formula & space group & case & theory & remark & result \\
\hline
Ba(AsF6)F & P-1 & S on F's site & ML-r²SCAN with HSE06 band edges & further charges may be stable & trap level E$_t$ − E$_v$ (0/+1) 3.09 eV \\
Sr$_6$N$_2$Te$_3$ & I4/mmm & - & ML-r²SCAN and r²SCAN+rVV10 & - & total (electronic + ionic) dielectric constant 15.3 \\
ordered Sn$_{0.75}$Ge$_{0.25}$Se & C2 & - & ML-r²SCAN+rVV10 & without LO-TO splitting & highest-frequency Γ mode without LO–TO splitting 199 cm-1 \\
amorphous Te28Ta24Sb10Se38 & - & - & ML-r²SCAN+rVV10 & a learned potential made the glass & formation energy relative to the pure elements -0.45 eV/atom \\
Be on diamond(001) & - & - & ML-r2SCAN meta-GGA & - & interface energy 3.63 J/m2 \\
β-(Al$_{0.75}$In$_{0.25}$)$_2$O$_3$/β-(In$_{0.25}$Ga$_{0.75}$)$_2$O$_3$ grown on β-Ga$_2$O$_3$(010) & - & - & an ML model of a dielectric-dependent hybrid+SOC & this method failed a lab check & barrier height for electrons going from the first layer to the second layer -1.31 eV \\
Y2Ge2O7 & P21/c & Y migration by the vacancy mechanism, charge: 3, path: the easiest & ML-r²SCAN on a learned potential's paths & - & E$_{mig}$ 1.74 eV \\
amorphous SiO$_2$/HfO$_2$ with a mixed-oxide dipole layer (75% U, 25% Te) & - & - & ML-r2SCAN meta-GGA & a learned potential made the glass; this method failed a lab check; the HfO2 is largely crystalline & ΔV$_{th}$ -0.391 V \\